Output of a DFT surrogate

[an ML model of the study of adsorption in HSE06+D4 (starting from r2SCAN+rVV10's structures)] MoPo2 (P63/mmc), (21-30) surface: adsorption energy of CO by HSE06+D4 = -1.22 eV
[ML-r2SCAN] Sc(SeS3)F (P-1, #2): mean electron effective mass = 0.74 electron masses
[ML-r2SCAN+U] VSbO4 (100) (I4_1md, #109), from the bulk band edges: ionization potential = 5.63 eV
[ML-r2SCAN] Mg8Cd7SnTe4S12 (P1, #1): electronic permittivity by r2SCAN = 5.33